Surrogate-model predictions

Crystal, System, Method, Migration barrier [eV]
4H-SiC, N_C–V_C complex with charge 0, ML-estimated r2SCAN, 3.82